Provenance: each value below was estimated by a machine-learned model emulating the named method, and none was calculated or measured. Some random noise has been added.

In this work, the relaxed film-substrate work of separation for Tl(0001) on Fe2P-structured Pd₂Si(0001) with 9.0e14 atoms/cm² of O trapped beneath the film (remark: not checked against measurements) at the ML-r2SCAN meta-GGA level is 0.9 J m-2.
If you need the relaxed interfacial work of separation for the Pt(001)/paratellurite-structured TeO₂(101) junction incorporating 5.4e14 atoms/cm² of S (remark: not checked against measurements), ML-r2SCAN meta-GGA gives about 0.0 J m-2.
With the ML-r2SCAN meta-GGA functional, the relaxed work of separation (impurity left on the energetically preferred surface) for Cu(001) on aluminium diboride-structured MgB₂(10-11) with C at 8.7 atoms per nm² where the two meet (remark: not checked against measurements) works out to about 1.4 J m-2.
Note that the ML-r2SCAN+rVV10 relaxed separation work (lower of the values for leaving the impurity on the film or on the substrate) for Al(001) on rock salt-structured HfC(110) with F at a dose of 1.1e15 cm^-2 where the two meet (remark: this method has passed no lab check, and failed one on pairs that react) is 3.7 J m-2.
For the relaxed separation work (lower of the values for leaving the impurity on the film or on the substrate) of Sb(0001) on Mo-terminated A15-structured Mo₃Si(001) with 1.83 ML of Si where the two meet (remark: not checked against measurements), ML-r2SCAN meta-GGA yields 0.1 J m-2.
We report the ML-r2SCAN+rVV10 interfacial work of separation (both surfaces relaxed, impurity retained by the one that binds it more strongly) for a layer of Au(111) on a substrate of rutile-structured SnO₂(110) with 9.3 atoms of C per square nanometre sandwiched between them (remark: this method failed a lab check: a work of adhesion's change between two substrates) as about 0.21 J m-2.
The relaxed adhesion energy (work per area to split the interface, minimized over which surface keeps the impurity) for Ni(001) on O-terminated delafossite-structured PtCoO₂(0001) with Mg impurities at 8.3e14 cm⁻² trapped beneath the film (remark: this method has passed no lab check, and failed one on pairs that react), according to ML-r2SCAN+rVV10, is 4.5 J m-2.
Q: What is the ML-r2SCAN+rVV10 work of separation after relaxation for the Ta(110)/rock salt-structured TiN(001) interface after the addition of a sheet density of 5.6e14 O atoms per cm² (remark: this method has passed no lab check, and failed one on pairs that react)? A: 1.74 J m-2.
[ML-r2SCAN meta-GGA] The relaxed separation energy per unit area for the TiN(001)-on-Fe2P-structured Pd₂Si(11-21) interface carrying 6.6 atoms/nm² of H (remark: not checked against measurements) is about 0.86 J m-2.
For reference, the ML-r2SCAN meta-GGA relaxed work of separation for rock salt-structured HfN(110) covered first with H impurities at 1.2e15 cm⁻² and then with Nb(110) (remark: not checked against measurements) is about 2.0 J m-2.
Evaluating the impurity-modified work of separation for the Al₃Sc(111)/Zr-terminated aluminium diboride-structured ZrB₂(0001) junction incorporating 8.9 atoms/nm² of Cl (remark: not checked against measurements) with ML-r2SCAN meta-GGA gives 0.0 J m-2.
With ML-r2SCAN+rVV10, the work of separation after relaxation for the Rh(111)/β-NaFeO2-structured LiGaO₂(010) interface after the addition of 10.0 F atoms per square nanometre (remark: this method failed a lab check: a work of adhesion's change between two substrates) is about 1.5 J m-2.
The short answer is that the ML-r2SCAN+rVV10 relaxed work of separation (impurity left on the energetically preferred surface) for the Mo(110)/Si-terminated FeSi-structured CoSi(111) stack with O impurities at 4.0e14 cm⁻² between the layers (remark: this method has passed no lab check, and failed one on pairs that react) is about 3.0 J m-2.
Next is the Bi(0001)/Fe2P-structured Pd₂Si(10-11) interface after the addition of 9.4 F atoms per square nanometre (remark: this method has passed no lab check, and failed one on pairs that react), where ML-r2SCAN+rVV10 puts the relaxed interfacial work of separation at 0.4 J m-2.
Question: For the Re(0001)/TiO₂(101) (rutile type) stack with F at an areal density of 12.0 nm^-2 between the layers (remark: this method failed a lab check: a work of adhesion's change between two substrates), what is the work of separation (relaxed separated slabs minus the joined interface, per unit area, with the impurity on its preferred side) in ML-r2SCAN+rVV10? Answer: 0.8 J m-2.
The ML-r2SCAN meta-GGA work of separation (relaxed separated slabs minus the joined interface, per unit area, with the impurity on its preferred side) for the W(110)/SrO-terminated cubic perovskite-structured SrTiO₃(001) junction incorporating Mg at a dose of 4.9e14 cm^-2 (remark: not checked against measurements) is about 1.30 J m-2.
